A fitted model's guesses:

* ReB2 (P6_3/mmc): ML-r²SCAN shear modulus 249 GPa
* B-type pentoxide-type tantalum pentoxide (111) with a scandium trialuminide (111) overlayer: ML-r2SCAN+rVV10 (remark: this method failed a lab check) work of interfacial separation per unit area 1.22 J/m^2
* Sn2Ca5As6(100) slab (Pbam): ML-r²SCAN ionization energy 3.25 eV
* ML tungsten disulfide in contact with antimony (0001): ML-r2SCAN+rVV10 with HSE06 band edges (remark: this method failed a lab check) Ec − EF at the interface 0.40 eV
* FrOs2O6 (Fd-3m): ML-r²SCAN bulk modulus B0 151 GPa
* In3Pt gate on amorphous zirconia: ML-r²SCAN (remark: a learned potential made the glass) unrelaxed Wad 0.53 J/m^2
* ScCo3Ti2(10-12) slab (P6_3/mmc): an ML model of the study of adsorption in HSE06 (starting from r2SCAN's structures) adsorption energy E_ads of Cl at the HSE06 level -2.66 eV
* Rh4InAs3 (Pm), (101) surface: ML-r²SCAN γ_surf 1.23 J/m^2
* amorphous Ca0.9Pb0.1O1.1/4H-SiC gate stack: ML-r2SCAN with hybrid band edges (remark: a learned potential made the glass; this method failed a lab check) conduction band offset (CBO, the insulator minus the semiconductor) -0.84 eV
* K2Ni(SO4)2·6H2O (P21/c), (10-2) surface, from the bulk band edges: ML-HSE06 ionization energy 7.13 eV
* AcGeSbO6 (P-31c): ML-r²SCAN hole effective mass 3.8 m₀
* In0.75Al0.25P0.9375Sb0.0625/Zn0.5Mg0.5Se on CdS(001): ML-HSE06+SOC (remark: this method failed a lab check) valence band offset Ev(first layer) − Ev(second layer) 0.96 eV
* ErMg (100) [Pm-3m] on zirconium silicate (110) [I4_1/amd]: ML-r2SCAN+rVV10 with HSE06 band edges (remark: this method failed a lab check; 4f levels left out) Ec − EF at the interface 1.14 eV
* MnNi2O3 (C2/c): ML-r2SCAN+U (remark: without LO-TO splitting) top zone-centre optical mode 537 cm⁻¹
* beryllium fluoride (10-10) [P3_121] on a bismuth oxyselenide (112) [I4/mmm] substrate: ML-r2SCAN+rVV10 with HSE06 band edges valence band offset Ev(film) − Ev(substrate) -5.39 eV
* K2HfI6 (C2/m): ML-r2SCAN and r2SCAN+rVV10 ε_inf 3.89
* indium arsenide/In0.125Al0.125Ga0.75Sb interface on GaSb(110): ML-HSE06+SOC (remark: this method failed a lab check) conduction band offset Ec(second layer) − Ec(first layer) 1.03 eV
* Be2ScO3F (R-3c): ML-HSE06 ε_inf 2.89
* Mo3Cr2Ti10Sc5 (P3): ML-r²SCAN intraband plasma frequency 1.57 eV
* VCo4Ga3 (I4/mmm): ML-r²SCAN shear modulus 97 GPa
* Cu2HgGeS4 (Pmn21), (010) surface: ML-r²SCAN ionization energy 5.21 eV
* Ga0.6875Al0.3125Sb/In0.5625Al0.1875Ga0.25As interface on InAs(001): ML-HSE06+SOC (remark: this method failed a lab check) conduction band offset Ec(second layer) − Ec(first layer) -0.94 eV
* magnesium bromide (0001) [P-3m1] on a germanium (110) [Fd-3m] substrate: ML-r2SCAN+rVV10 with HSE06 band edges valence band offset Ev(film) − Ev(substrate) -3.35 eV
* Sc3InN (110) [Pm-3m] on titanium nickel tin (110) [F-43m]: ML-r2SCAN+rVV10 with HSE06 band edges (remark: this method failed a lab check) Ec − EF at the interface 0.17 eV
* Ge3Pt4Al (I4/mmm): ML-r²SCAN shear modulus 51 GPa
* SnLi2S3 (C2/m): ML-r²SCAN directionally averaged lattice thermal conductivity κl at 300 K for a monoisotopic composition (Peierls–Boltzmann equation, r2SCAN) 2.06 W m-1 K-1
* Cu3Si (P-3c1): ML-r²SCAN (remark: without LO-TO splitting) top zone-centre optical mode 321 cm⁻¹
* IrW5NbTa2(601) slab (C2/m): ML-r²SCAN E_vac − EF 4.72 eV
* GdLiBr4(112) slab (I4_1/a), from the bulk band edges: ML-HSE06 ionization energy 8.19 eV
* GaGeTe (R-3m), Sm_{Te}: ML-r2SCAN+rVV10 with HSE06 band edges (remark: further charges may be stable; 4f levels left out) ε(0/1−) − Ev 0.14 eV
* PbBa3Se4 (P-1): ML-r2SCAN+rVV10 predicted E_gap 2.36 eV
* CdSO4(110) slab (Pmn2_1): ML-BEEF-vdW, on RPBE's structures adsorption energy ΔE_H calculated with the BEEF-vdW functional 0.99 eV